## Cl₁₁NRe₂Te₂ (space group C2/c)
ML-r2SCAN+rVV10 shifted to the HSE06 gap results
coefficient of direct absorption for 589 nm light: 0.4 per μm